Machine-learning estimates, not calculations

When a pair made of a hafnium vacancy defect and manganese in an interstitial position in ferroelectric orthorhombic HfO2 is calculated with ML-predicted HSE06 (remark: shallow levels aren't counted), the (5-/7-) thermodynamic transition level above the valence band edge is 6.07 eV.
When a pair made of magnesium incorporated on the silicon sublattice and niobium incorporated on the silicon sublattice in β-Si3N4 (No. 176) is calculated with surrogate HSE06 (remark: shallow levels aren't counted), the (2-/3-) thermodynamic transition level above the valence band edge is 5.32 eV.
We ran surrogate HSE06 on a pair made of iodine incorporated on the oxygen sublattice and a silicon vacancy defect in alpha-quartz SiO2 (No. 154) (remark: shallow levels aren't counted) and found that its (0/-) thermodynamic transition level above the valence band edge is 4.73 eV.
When a pair made of fluorine incorporated on the carbon sublattice and antimony incorporated on the silicon sublattice in 4H-SiC (No. 186) is calculated with ML-predicted HSE06 (remark: shallow levels aren't counted), the (+/0) thermodynamic transition level above the valence band edge is 2.4 eV.
We ran ML-HSE06 on a pair made of tungsten incorporated on the lanthanum sublattice and a lanthanum vacancy defect in hexagonal La2O3 (No. 164) (remark: shallow levels aren't counted) and found that its (-/2-) thermodynamic transition level above the valence band edge is 3.42 eV.
When a pair made of sulfur incorporated on the oxygen sublattice and hydrogen in an interstitial position in cubic Sc2O3 (No. 206) is calculated with ML-predicted HSE06 (remark: shallow levels aren't counted), the (5+/3+) thermodynamic transition level above the valence band edge is 1.01 eV.
When a pair made of beryllium incorporated on the aluminum sublattice and nitrogen incorporated on the oxygen sublattice in α-Al2O3 is calculated with ML-HSE06 (remark: shallow levels aren't counted), the (0/-) thermodynamic transition level above the valence band edge is 2.22 eV.
When a pair made of sulfur incorporated on the arsenic sublattice and vanadium in an interstitial position in GaAs is calculated with ML-estimated HSE06 (remark: shallow levels aren't counted), the (2+/+) thermodynamic transition level above the valence band edge is 0.72 eV.
We ran surrogate HSE06 on a pair made of boron incorporated on the lanthanum sublattice and titanium incorporated on the aluminum sublattice in rhombohedral AlLaO3 (No. 167) (remark: shallow levels aren't counted) and found that its (2-/3-) thermodynamic transition level above the valence band edge is 5.05 eV.
We ran surrogate HSE06 on a pair made of sodium incorporated on the silicon sublattice and titanium incorporated on the silicon sublattice in hafnon (HfSiO4) (remark: shallow levels aren't counted) and found that its (0/-) thermodynamic transition level above the valence band edge is 1.46 eV.
We ran ML-predicted HSE06 on a pair made of beryllium incorporated on the boron sublattice and bromine incorporated on the nitrogen sublattice in h-BN (No. 194) (remark: shallow levels aren't counted) and found that its (+/-) thermodynamic transition level above the valence band edge is 4.42 eV.
We ran ML-predicted HSE06 on a pair made of a substitutional silver atom and a substitutional selenium atom in Si (remark: shallow levels aren't counted) and found that its (0/-) thermodynamic transition level above the valence band edge is 0.96 eV.